Surrogate-model predictions for known or invented materials (not calculations)

We ran ML-r2SCAN+rVV10 on KSb3S5 (P2_1/c) (remark: without LO-TO splitting) and found that its highest-frequency Γ mode without LO–TO splitting is 356 cm^-1. When Y4CaOS6 (P6_3mc) is calculated with ML-r2SCAN (remark: without LO-TO splitting), the highest-frequency Γ mode without LO–TO splitting is 465 cm^-1. When LaScSe2 (R3m) is calculated with ML-r2SCAN+rVV10 (remark: without LO-TO splitting), the highest-frequency Γ mode without LO–TO splitting is 243 cm^-1. When Cs6K5Rb9Bi4Sb6O25 (P-1) is calculated with ML-r2SCAN (remark: without LO-TO splitting), the highest-frequency Γ mode without LO–TO splitting is 728 cm^-1. We ran ML-r2SCAN+rVV10 on S10H6CaN4O4 (I41/amd) (remark: without LO-TO splitting) and found that its highest-frequency Γ mode without LO–TO splitting is 3628 cm^-1. We ran ML-r2SCAN+rVV10 on K2MnP2S6 (P21/c) (remark: without LO-TO splitting) and found that its highest-frequency Γ mode without LO–TO splitting is 612 cm^-1. We ran ML-r2SCAN+rVV10 on Zr2SnGeSbTe (P4mm) (remark: without LO-TO splitting) and found that its highest-frequency Γ mode without LO–TO splitting is 224 cm^-1. When BaMgSi12C14 (P4_2/nmc) is calculated with ML-r2SCAN (remark: without LO-TO splitting), the highest-frequency Γ mode without LO–TO splitting is 1027 cm^-1. We ran ML-r2SCAN+rVV10 on Ga4BiAs3 (Amm2) (remark: without LO-TO splitting) and found that its highest-frequency Γ mode without LO–TO splitting is 257 cm^-1. When CsLiHfF6 (P-31c) is calculated with ML-r2SCAN (remark: without LO-TO splitting), the highest-frequency Γ mode without LO–TO splitting is 611 cm^-1. When Li2In2GaO2F7 (Cm) is calculated with ML-r2SCAN (remark: without LO-TO splitting), the highest-frequency Γ mode without LO–TO splitting is 688 cm^-1. When BiAlS2 (C2/c) is calculated with ML-r2SCAN (remark: without LO-TO splitting), the highest-frequency Γ mode without LO–TO splitting is 409 cm^-1. We ran ML-r2SCAN on Ni2TeO5 (Imm2) (remark: without LO-TO splitting) and found that its highest-frequency Γ mode without LO–TO splitting is 756 cm^-1. When AgAsOSe (P2_1) is calculated with ML-r2SCAN (remark: without LO-TO splitting), the highest-frequency Γ mode without LO–TO splitting is 673 cm^-1. We ran ML-r2SCAN+U on BaMnSO6 (P312) (remark: without LO-TO splitting) and found that its highest-frequency Γ mode without LO–TO splitting is 843 cm^-1. When perovskite MnTiO3 is calculated with ML-r2SCAN+U (remark: without LO-TO splitting), the highest-frequency Γ mode without LO–TO splitting is 752 cm^-1.